Machine-learning estimates, not calculations

- Fm-3m Ni(111) on Pa-3 ZnSe2(100): ML-estimated r2SCAN+rVV10 (remark: this method failed a lab check: work of separation) work per unit area to separate the interface into two free surfaces 2 J/m2
- NiAl(110) on ScPO4(100) (zircon structure): ML-estimated r2SCAN+rVV10 (remark: this method failed a lab check: a work of adhesion's change between two substrates) reversible work per unit area to separate the interface into two free surfaces 0.5 J/m2
- Pm-3m MgPd(110) on Fm-3m TaC(100): ML-estimated r2SCAN+rVV10 work per unit area to separate the interface into two free surfaces 1.9 J/m2
- erbium arsenide (100) on top of Sb2AsS2(20-1): ML-estimated r2SCAN+rVV10 (remark: this method failed a lab check: work of separation) work per unit area to separate the interface into two free surfaces 0.6 J/m2
- P4/mmm NbRu(101) on Fm-3m SnTe(111): ML-estimated r2SCAN+rVV10 (remark: this method failed a lab check: work of separation) work per unit area to separate the interface into two free surfaces 2.1 J/m2
- BaMoO3(110) on top of lanthanum scandate (100): ML-estimated r2SCAN+rVV10 (remark: this method failed a lab check: work of separation) work per unit area to separate the interface into two free surfaces 2.9 J/m2
- Ru2Si(001) on top of niobium gallium carbide (0001): ML-estimated r2SCAN+rVV10 work per unit area to separate the interface into two free surfaces 5.1 J/m2
- nickel monoaluminide (110) on top of Sr2Nb5O9(001): ML-estimated r2SCAN+rVV10 work per unit area to separate the interface into two free surfaces 1.6 J/m2
- Pnma Cr3C2(100) on I-42m Cu2CdGeSe4(001): ML-estimated r2SCAN+rVV10 (remark: this method failed a lab check: work of separation) work per unit area to separate the interface into two free surfaces 2.4 J/m2
- titanium monoboride (210) on top of hexagonal niobium nitride (10-10): ML-estimated r2SCAN+rVV10 work per unit area to separate the interface into two free surfaces 3.2 J/m2
- Ba2BiSbO6(0001) on top of 6H silicon carbide (0001)B: ML-estimated r2SCAN+rVV10 work per unit area to separate the interface into two free surfaces 2.7 J/m2
- chromium(110)/tungsten dioxide (111) (tugarinovite type) interface: ML-estimated r2SCAN+rVV10 (remark: this method has passed no lab check, and failed one on pairs that react) reversible work per unit area to separate the interface into two free surfaces 2.9 J/m2